Values estimated by a neural network for real and hypothetical materials:

| formula | space group | functional | remark | result |
|---|---|---|---|---|
| amorphous Ba58Al35W7 oxide | - | ML-r2SCAN+rVV10 | a learned potential made the glass | mass density (ρ) 4.98 g/cm3 |
| Al3Sc(111) on Mo2C(110) (ζ-Fe2N structure) | - | ML-r2SCAN+rVV10 | this method failed a lab check | interface separation energy 3.64 J m⁻² |
| PtLa<sub>2</sub>In<sub>2</sub>Ge<sub>2</sub> (platinum lanthanum indium germanide) | #216 | ML-DFT-HSE06 | - | predicted energy gap 0.00 eV |
| Sr<sub>4</sub>HfZr<sub>3</sub>N<sub>8</sub> (strontium hafnium zirconium nitride) | #166 | ML-DFT-r2SCAN | - | bulk modulus K 162 GPa |